These calculated values have been blurred a little, so none is exact

Compound  Space group  Case  Functional  Remark  Result
α-Al2O3  -  Ge on Al's site next to Zr on Al's site  approximate HSE06  -  stabilization energy of the pair in Ge_Al(-1) + Zr_Al(-1) → Ge_Al–Zr_Al(-2) 1.71 eV
crystalline InGaZnO4, with Ga and Zn ordered in rows  -  Ga_Zn substitution next to a Zn_Ga substitution  approximate HSE06  -  pair binding energy at total charge 0 0.19 eV
wurtzite ZnO  -  Cu_Zn-V_Zn complex  approximate HSE06  -  thermodynamic -1/-2 level above the valence band 1.26 eV
tetragonal SrTiO3  I4/mcm  Fe_Ti-V_O pair  approximate HSE06  sensitive to the host's soft mode; the perfect host can distort, which the reference lacks  defect-pair binding energy for Fe_Ti(+1) + v_O(+2) → Fe_Ti–v_O(+3) -0.37 eV
monoclinic ZrO2  P21/c  H_i-O_i pair  approximate HSE06  -  complex binding energy for total charge -3 -0.24 eV
4H-SiC  -  N on C's site next to Ti on Si's site  approximate HSE06  -  binding energy (positive if they attract) (between neutral defects) 1.29 eV
orthorhombic Si2N2O  -  nearest-neighbor pair of a V_N vacancy and Al substituting for Si  approximate HSE06  Al_Si–v_N can rearrange into a lower defect  E(0/-1) − E_VBM 4.18 eV
HfSiO4  -  C on O moving with a neighbouring V_O in the -2 charge state, zircon-type  approximate r2SCAN  At the highest saddle the closed shell isn't the lowest electronic state  hopping barrier for long-range diffusion (along [0 1 0]) 3.83 eV